Estimates, from a fitted model

For each compound: ML-estimated forbidden gap [eV]; ML-estimated melting temperature [kelvin]; ML-estimated optical dielectric constant; ML-estimated thermal conductivity k [W/(cm K)]; ML-estimated static dielectric constant
BaRb2GeS4 = 3.70 1275 4.0 0.009 9.2
AgTe0.9Mo0.1NO5 = 3.15 710 3.9 0.010 11.8
Cu2Sn0.77Si0.23S3 (Cc) = 1.24 1100 9 0.017 12.4
WSe1.96S0.04 = 1.60 1632 12 0.27 12.4
PZn = 1.25 1174 13 0.031 18.0
CsSrPS4 = 3.92 1180 4.0 0.009 8.9
CaSnS2 = 1.58 1337 8 0.016 25.1
Fe1.32Cr0.68O3 = 1.79 1880 5.9 0.08 17.4
NaSrF3 = 10.41 1306 1.9 0.029 8.3
Sr3Bi2SnSe8 = 0.82 1208 10 0.0046 41.7
BN0.96S0.04 = 5.53 1874 3.9 1.2 6.4
Ba0.97Mg0.03ZnGeSe4 = 2.51 1230 5.7 0.009 10.0
Cs2AgPS4 = 2.77 914 3.9 0.0047 7.6
Ni0.37Cu1.48Zn0.66Cd0.44SnS4.1 = 1.39 1147 7.9 0.018 11.8
Fe3SO4 = 1.83 1376 5.0 0.037 11.3
Er0.8Yb0.2SiF7 = 6.18 924 1.9 0.023 5.5
K2Cs2Ge0.94Sn0.06S4 = 3.15 1022 3.5 0.0065 7.6
CaZrO0.44S2.56 = 2.39 1643 6.9 0.017 37.4
CdIn2Hg4Te8 = 0.69 912 11 0.0065 16.2
CuIn0.9Ga0.1Se2 = 1.06 1201 8 0.038 11.9
Cs2Sn0.93In0.03I5.97 = 1.25 719 4.6 0.0041 8.1
SrB3.25La0.75O7 = 6.85 1530 3.0 0.030 9.2
Sr2Si0.5Ge0.5O4 = 5.45 2022 3.2 0.018 11.7
ReBr3 = 1.75 579 5.1 0.012 5.4